| formula | symmetry | system | functional | remark | result |
|---|---|---|---|---|---|
| amorphous La₀.₄₈Zr₀.₃₅Ta₀.₁₇O₁.₈₅ | - | - | ML-DFT-r2SCAN | a learned potential made the glass | low-frequency dielectric constant 23.8 |
| amorphous La69S31 oxynitride with 39% N | - | - | an ML model of a learned potential | - | mass density 5.56 g/cm3 |
| F4̄3m BAs(110) with a Pnma IrSi(101) overlayer | - | - | ML-r2SCAN+rVV10 with HSE06 band edges | this method failed a lab check | n-type Schottky barrier height 1.45 eV |
| orthorhombic SrCaC₂O₆ | Pmc2₁ | F_O center | ML-r2SCAN with HSE06 band edges | further charges may be stable | (+/0) charge transition level above the VBM 3.67 eV |
| trigonal Cd₂PrKSe₄ | P3̄m1 | - | ML-DFT-r2SCAN | - | E_f -1.36 eV atom⁻¹ |
| amorphous Si57Al28Ta15 oxynitride with 27% N | - | - | ML-DFT-r2SCAN | a learned potential made the glass | ΔEf -2.38 eV atom⁻¹ |
| amorphous silicon aluminum scandium oxynitride (Si₀.₉₂Al₀.₀₅Sc₀.₀₃O₁.₇₀₇N₀.₁₆₉) | - | - | an ML model of a learned potential | - | mass density 2.34 g/cm3 |
| interface of BaTiO₃ with NaNb₀.₂₅Ta₀.₇₅O₃, strained to Ba₀.₅Pb₀.₅TiO₃ (001) | - | - | an ML model of a dielectric-dependent hybrid + SOC | this method failed a lab check | conduction band offset ΔEc (positive if lower in BaTiO₃) 0.23 eV |